# ML estimates for known or invented materials

[ML-r2SCAN+rVV10] ZrSi2-type HfGe2(021) on bcc Ta(110): contact potential difference Φ(HfGe2) − Φ(Ta) = -0.20 eV
[ML-r2SCAN+rVV10] P6/mmm YCu5(10-10) on I4/m Nb5Se4(110): contact potential difference Φ(YCu5) − Φ(Nb5Se4) = -0.09 eV
[ML-r2SCAN+rVV10] Fd-3m LiGa(111) on P4/nmm Ta2Se(001): contact potential difference Φ(LiGa) − Φ(Ta2Se) = -0.63 eV
[ML-r2SCAN+rVV10] P6/mmm ZrB2(11-20) on Im-3m W(110), fit 2: contact potential difference Φ(ZrB2) − Φ(W) = -0.75 eV
[ML-r2SCAN+rVV10] γ′-Cu3Al(100) on rock-salt PaAs(100): contact potential difference Φ(Cu3Al) − Φ(PaAs) = 1.70 eV
[ML-r2SCAN+rVV10] hexagonal TiB2(10-12) on cubic ZrRu(110): contact potential difference Φ(TiB2) − Φ(ZrRu) = -0.18 eV
[ML-r2SCAN+rVV10] Cmcm Pd3S(001) on I4/mmm NbGa3(101), fit 3: contact potential difference Φ(Pd3S) − Φ(NbGa3) = 0.18 eV
[ML-r2SCAN+rVV10] hexagonal Zr5Al3C(0001) on rock-salt TbTe(100): contact potential difference Φ(Zr5Al3C) − Φ(TbTe) = 0.61 eV
[ML-r2SCAN+rVV10] cubic YZn(100) on fcc Cu(111): contact potential difference Φ(YZn) − Φ(Cu) = -0.87 eV
[ML-r2SCAN+rVV10] orthorhombic RuB2(001) on orthorhombic Pt3Ge2(001): contact potential difference Φ(RuB2) − Φ(Pt3Ge2) = -1.42 eV
[ML-r2SCAN+rVV10] cubic SrHg(100) on orthorhombic Cu3Sn(001): contact potential difference Φ(SrHg) − Φ(Cu3Sn) = -1.11 eV
[ML-r2SCAN+rVV10] body-centered tetragonal In(101) on cubic TiN(100): contact potential difference Φ(In) − Φ(TiN) = 1.18 eV
[ML-r2SCAN+rVV10] marcasite-type NiSb2(101) on tetragonal W2B(101), fit 2: contact potential difference Φ(NiSb2) − Φ(W2B) = 0.35 eV
[ML-r2SCAN+rVV10] R-3m Bi(01-12) on Fm-3m ScS(100): contact potential difference Φ(Bi) − Φ(ScS) = 1.33 eV
[ML-r2SCAN+rVV10] hexagonal Nb3S4(10-10) on orthorhombic Co2Si(001): contact potential difference Φ(Nb3S4) − Φ(Co2Si) = -1.03 eV
[ML-r2SCAN+rVV10] fcc Pt(100) on tetragonal CoSn2(100): contact potential difference Φ(Pt) − Φ(CoSn2) = 1.42 eV